These calculated values have been blurred a little, so none is exact

α-quartz SiO2, N on O's site next to Zr on Si's site
functional: approximate HSE06
+1/0 charge-state transition energy above the VBM: 2.09 eV

4H-SiC in P63mc, one H atom in an interstitial position as a nearest neighbour of one H atom in an interstitial position
functional: approximate HSE06
binding energy evaluated at mid-gap: 1.18 eV

HfO2 in Pca21, Mg migration by the interstitial mechanism, polar orthorhombic, charge +2
functional: approximate HSE06
activation energy for migration (along [0 0 1]): 2.61 eV

h-BN in P63/mmc, N at a B site next to a H atom at an interstitial site
functional: approximate HSE06
location of ε(+1/0) above the valence band edge: 2.48 eV

ZnS in F-43m, migration of interstitial Na, zinc-blende, charge +1
functional: approximate HSE06
activation energy for migration (in all three dimensions): 1.82 eV

α-Al2O3, nearest-neighbor pair of yttrium in place of one aluminum atom and magnesium in place of one aluminum atom
functional: approximate HSE06
binding energy (positive if they attract) (Mg_Al(0) + Y_Al(0) → Mg_Al–Y_Al(0)): 0.33 eV

HfZrO4 in Pc, Y occupying one Zr site paired with Ti substituting for Hf at nearest-neighbour distance, an ordered alloy
functional: approximate HSE06
remark: the host may rearrange around Ti_Hf–Y_Zr(+1); the host may rearrange around Ti_Hf(+2); the host may rearrange around Y_Zr(+1)
Fermi-level-dependent binding energy at the host's own trapped hole's level: 0.2 eV

monoclinic ZrO2 in P21/c, Ga on Zr's site next to Ta on Zr's site
functional: approximate HSE06
transition level above valence band (+1/0): -0.04 eV

hexagonal La2O3, nearest-neighbor pair of substitutional Y on the La sublattice and substitutional F on the O sublattice
functional: approximate HSE06
remark: a level of F_O(0) may be missing
binding energy (positive if they attract) (between neutral defects): 0.1 eV

wurtzite GaN, nearest-neighbour pair of one Fe atom in place of a host Ga atom and substitutional Si on the Ga site
functional: approximate HSE06
binding energy (positive if they attract) (Fermi level at the conduction band's bottom): 0.6 eV

zinc-blende GaAs in F-43m, one O atom in place of a host As atom as a nearest neighbour of O at a site normally held by As
functional: approximate HSE06
binding energy (positive if they attract) (O_As(+1) + O_As(+1) → O_As–O_As(+2)): -0.22 eV

β-Si3N4, N vacancy beside a Si_N substitution
functional: approximate HSE06
+1/0 thermodynamic level (from VBM): 1.71 eV

wurtzite AlN, Be replacing an Al atom next to a Li atom occupying an Al site
functional: approximate HSE06
thermodynamic charge transition level (+1/0) from the valence band: 0.35 eV

fcc Au, B atom at an interstitial site
functional: approximate r2SCAN
energy barrier for diffusion (excluding formation) (in all three dimensions): 0.95 eV

zinc-blende SiGe, tin at a germanium site next to tin at a germanium site, an ordered alloy
functional: approximate HSE06
remark: Sn_Ge–Sn_Ge(0) can rearrange into a lower defect; Sn_Ge(0) can rearrange into a lower defect
binding energy at E_F = the valence band's top: -0.03 eV

TiO2 in I41/amd, migration of interstitial Zn, anatase, charge +2
functional: approximate r2SCAN
kinetic barrier to long-range diffusion (in all three dimensions): 1.01 eV

beta-Ga2O3 in C2/m, Mg on the Ga site beside Ca at a Ga site
functional: approximate HSE06
binding energy of the neutral pair: -0.22 eV

HfSiO4 in I41/amd, Al on the Si sublattice next to N occupying one O site
functional: approximate HSE06
neutral complex dissociation energy: 1.19 eV

Pt in Fm-3m, Zn migration by the vacancy mechanism, fcc, on Pt's site, paired with a vacancy of Pt
functional: approximate r2SCAN
migration enthalpy (in all three dimensions): 1 eV

c-Si, indium replacing a silicon atom
functional: approximate HSE06
0/-1 ionization level above the VBM: -0.18 eV

CaF2 in Fm-3m, 1NN complex of one F atom in an interstitial position with O on the F sublattice
functional: approximate HSE06
remark: O_F–F_i(+1) has rearranged away from the named sites
transition level above valence band (+1/0): 1.36 eV

zinc-blende InP, S on P's site next to Si on In's site
functional: approximate HSE06
binding energy for all-neutral constituents: -1.18 eV

crystalline InGaZnO4, with Ga and Zn ordered in rows, one H atom in an interstitial position and the F interstitial on neighbouring sites
functional: approximate HSE06
remark: F_i can rearrange into a lower defect
binding energy (positive if they attract) (Fermi level at mid-gap): 0.78 eV

bixbyite Y2O3, H at an interstitial site immediately neighbouring an extra H atom between lattice sites
functional: approximate HSE06
energy gain upon H_i(+1) + H_i(+1) → H_i–H_i(+2): -0.02 eV